| crystal | symmetry | theory | estimated least direct gap [eV] |
|---|---|---|---|
| NaSr$_{4}$Al$_{2}$B$_{8}$O$_{18}$Br$_{3}$ | P4$_{2}$nm | ML-DFT-HSE06 | 5.57 |